Calculated results with some random noise added

polar orthorhombic HfO2, C in place of one O atom next to Mg replacing a Hf atom | approximate HSE06 | complex binding energy for total charge -4: -1.3 eV